Surrogate-model predictions

Formula & Method & Remark & Work of separation [J/m²] \\
\hline
Pt2Si3(0001)/CaSb2O6(10-11) junction & ML-estimated r2SCAN+rVV10 & this method failed a lab check: work of separation & 2.2 \\